YAlO<sub>3</sub>(010)–Zn(0001) interface
functional: ML-r2SCAN+rVV10 with HSE06 band edges
electron barrier: 3.48 eV

Hf-terminated SrHfO<sub>3</sub>(101)–Al(111) interface
functional: ML-r2SCAN+rVV10 with HSE06 band edges
electron barrier: 1.87 eV